Machine-learning estimates, not calculations

monoclinic HfO2, substitutional B on the Hf site with Ti occupying one Hf site as its nearest neighbour
functional: estimated HSE06
remark: shallow levels aren't counted
ε(0/-1) − E_V: 0.99 eV